Estimates for ideal, clean interfaces

We ran ML-predicted r2SCAN+rVV10 on Pn-3m SiC2N4(100) on P42/mnm ZnSb2O6(100) and found that its W_sep is 1.98 J m⁻².